Machine-learning estimates for materials that may not exist (not first-principles results).

TaPO5 [P2_1/c, monoclinic], Ta_P + P_Ta antisite pair, charge: 0 by ML-r2SCAN => swap energy ΔE_swap for two nearby atoms 2.71 eV
Li5AlS4 [P2_1/m, monoclinic], Al_S + S_Al antisite pair, charge: 0 by ML-r2SCAN+rVV10 => swap energy ΔE_swap for two nearby atoms 6.00 eV
Ca6SnO8 [Fm-3m, cubic], Ca_Sn + Sn_Ca antisite pair, charge: 0 by ML-r2SCAN+U => swap energy ΔE_swap for two nearby atoms 2.14 eV
CoTaO4 [C2/m, monoclinic], Co_Ta + Ta_Co antisite pair, charge: 0 by ML-r2SCAN => swap energy ΔE_swap for two nearby atoms 2.30 eV
LaY3 [R-3m, rhombohedral], La_Y + Y_La antisite pair, charge: 0 by ML-r2SCAN => swap energy ΔE_swap for two nearby atoms -0.04 eV
ZrTi2VGe2 [P-1, triclinic], Ge_Ti + Ti_Ge antisite pair, charge: 0 by ML-r2SCAN => swap energy ΔE_swap for two nearby atoms 2.84 eV
ordered Ba0.25Ca0.75Mg5Sn2 [Immm, orthorhombic], Mg_Sn + Sn_Mg antisite pair, charge: 0 by ML-r2SCAN => swap energy ΔE_swap for two nearby atoms 0.79 eV
Zr2AlSi [Amm2], Si and Al on each other's sites, charge: 0 by ML-r2SCAN => swap energy ΔE_swap for two nearby atoms 0.45 eV
Li8Al3Si3IO15 [P-1, triclinic], Al_Si + Si_Al antisite pair, charge: 0 by ML-r2SCAN => swap energy ΔE_swap for two nearby atoms 0.61 eV
MoC [P-6m2], C and Mo on each other's sites, charge: 0 by ML-r2SCAN => swap energy ΔE_swap for two nearby atoms 14.21 eV
PdGeO3 [C2/m, monoclinic], Ge_Pd + Pd_Ge antisite pair, charge: 0 by ML-r2SCAN+rVV10 => swap energy ΔE_swap for two nearby atoms 3.92 eV
Ni5Pt6 [R-3m, rhombohedral], Pt_Ni + Ni_Pt antisite pair, charge: 0 by ML-r2SCAN => swap energy ΔE_swap for two nearby atoms 0.14 eV
Ca2Co [C2/m], Co and Ca on each other's sites, charge: 0 by ML-r2SCAN => swap energy ΔE_swap for two nearby atoms 2.40 eV
ScHfAg [C2/m, monoclinic], Ag_Hf + Hf_Ag antisite pair, charge: 0 by ML-r2SCAN => swap energy ΔE_swap for two nearby atoms 1.03 eV
Sc4SnCBi [Cmcm], Bi and C on each other's sites, charge: 0 by ML-r2SCAN => swap energy ΔE_swap for two nearby atoms 4.30 eV
CaZrV2O8 [I-4, tetragonal], Ca/V site exchange, charge: 0 by ML-r2SCAN => swap energy ΔE_swap for two nearby atoms 5.12 eV
SnPdF4 [I4/mcm, tetragonal], Sn_Pd + Pd_Sn antisite pair, charge: 0 by ML-r2SCAN => swap energy ΔE_swap for two nearby atoms 1.81 eV
AgNbS3 [Cmcm, orthorhombic], Ag_Nb + Nb_Ag antisite pair, charge: 0 by ML-r2SCAN => swap energy ΔE_swap for two nearby atoms 3.94 eV
Cr2Fe [I4/mcm, tetragonal], Fe_Cr + Cr_Fe antisite pair, charge: 0 by ML-r2SCAN => swap energy ΔE_swap for two nearby atoms 0.01 eV
CdPoO3 [R3c, rhombohedral], Po_Cd + Cd_Po antisite pair, charge: 0 by ML-r2SCAN+rVV10 => swap energy ΔE_swap for two nearby atoms 1.29 eV
CsCl-type TiFe, Fe_Ti + Ti_Fe antisite pair, charge: 0 by ML-r2SCAN => swap energy ΔE_swap for two nearby atoms 3.35 eV
Sb4Te3 [R-3m], Sb and Te on each other's sites, charge: 0 by ML-r2SCAN+rVV10 => swap energy ΔE_swap for two nearby atoms 0.19 eV
Y3Al2Sn2 [Immm, orthorhombic], Al_Sn + Sn_Al antisite pair, charge: 0 by ML-r2SCAN => swap energy ΔE_swap for two nearby atoms 0.54 eV
Mn2FeGa [Imm2, orthorhombic], Fe_Ga + Ga_Fe antisite pair, charge: 0 by ML-r2SCAN => swap energy ΔE_swap for two nearby atoms 0.34 eV